Machine-learning estimates, not calculations

P4/mmm MnPt(110) on Fd-3m Si(110) by ML-r2SCAN+rVV10 (remark: this method failed a lab check: work of separation) → ideal work of separation (W_sep) 3.17 J/m2
Ac(110)/ScVO4(101) interface by ML-r2SCAN+rVV10 (remark: this method failed a lab check: work of separation) → ideal work of separation (W_sep) 1.66 J/m2
P4/mmm CoPt(001) on Fddd SrN6(001) by ML-r2SCAN+rVV10 (remark: this method failed a lab check: work of separation) → ideal work of separation (W_sep) 1.33 J/m2
Im-3 IrAs3(100) on F-43m InAs(100) by ML-r2SCAN+rVV10 → ideal work of separation (W_sep) 1.72 J/m2
Pd(111) on top of TiB(101) by ML-r2SCAN+rVV10 (remark: this method has passed no lab check, and failed one on pairs that react) → separation work 4.09 J/m2
Ag(100)/CsGeI3(11-20) interface by ML-r2SCAN+rVV10 (remark: this method failed a lab check: work of separation) → ideal work of separation (W_sep) 0.45 J/m2
NiGe(011)/Rb2PtC2(10-10) interface by ML-r2SCAN+rVV10 (remark: this method failed a lab check: work of separation) → ideal work of separation (W_sep) 0.7 J/m2
HfH2(101)/Nb21S8(100) interface by ML-r2SCAN+rVV10 → ideal work of separation (W_sep) 2.64 J/m2
NiAl(111)/ZrRu(111) interface by ML-r2SCAN+rVV10 → ideal work of separation (W_sep) 4.15 J/m2
Hf3Ge2(100)/HfRu(110) interface by ML-r2SCAN+rVV10 → ideal work of separation (W_sep) 3.44 J/m2
HfN(100)/InTe(100) interface by ML-r2SCAN+rVV10 → ideal work of separation (W_sep) 1.71 J/m2
Zn(0001) on NbC(110) (rock salt structure) by ML-r2SCAN+rVV10 (remark: this method has passed no lab check, and failed one on pairs that react) → separation work 2.6 J/m2
Zr(0001)/PtGe(001) interface by ML-r2SCAN+rVV10 → ideal work of separation (W_sep) 3.73 J/m2
ZrB2(10-11)/Hf5Te4(100) interface by ML-r2SCAN+rVV10 → ideal work of separation (W_sep) 1.37 J/m2
P63/mmc PtSn(10-11) on P63/mmc Co(10-10) by ML-r2SCAN+rVV10 → ideal work of separation (W_sep) 3.06 J/m2
YCrO3(001)/Cu3NbS4(110) interface by ML-r2SCAN+rVV10 → ideal work of separation (W_sep) 1.27 J/m2
I4/mmm TiAl3(001) on Cmc21 Rb2Se3(010) by ML-r2SCAN+rVV10 (remark: this method failed a lab check: work of separation) → ideal work of separation (W_sep) 1.45 J/m2
Nb3Pt(100)/HoMg(100) interface by ML-r2SCAN+rVV10 → ideal work of separation (W_sep) 3.47 J/m2
P6/mmm NbB2(10-11) on Cmcm ZrSi(111) by ML-r2SCAN+rVV10 → ideal work of separation (W_sep) 2.9 J/m2
4H SiC(0001)B/LiO(0001) interface by ML-r2SCAN+rVV10 → ideal work of separation (W_sep) 4.03 J/m2
KBr(100)/Ta2O5(110) interface by ML-r2SCAN+rVV10 → ideal work of separation (W_sep) 0.6 J/m2
Sn(100) on top of BaSO4(100) by ML-r2SCAN+rVV10 (remark: this method failed a lab check: a work of adhesion's change between two substrates) → separation work 0.37 J/m2
PbSb2O6(11-20)/TiO2(101) [P42/mnm] interface by ML-r2SCAN+rVV10 → ideal work of separation (W_sep) 1.19 J/m2
Y5Si3(0001)/Cr2AlC(0001) interface by ML-r2SCAN+rVV10 → ideal work of separation (W_sep) 3.62 J/m2